Estimates for ideal, clean interfaces

At the ML-estimated r²SCAN+rVV10 level, cubic Li(110)/hexagonal Ti2AlN(0001) shows a work per unit area to separate the interface into two free surfaces of 2.09 J/m^2. According to ML-estimated r²SCAN+rVV10, cubic Li(100)/tetragonal MoSi2(001) has a work per unit area to separate the interface into two free surfaces of 2.1 J/m^2. According to ML-estimated r²SCAN+rVV10, Pm-3m Ni3Si(100) on I4/mmm BaO2(001) (remark: this method failed a lab check: work of separation) has a work per unit area to separate the interface into two free surfaces of 3.49 J/m^2. According to ML-estimated r²SCAN+rVV10, a film of Fe(110) on rock salt-structured MgO(110) (remark: this method failed a lab check: a work of adhesion's change between two substrates) has a reversible work per unit area to separate the interface into two free surfaces of 2.11 J/m^2.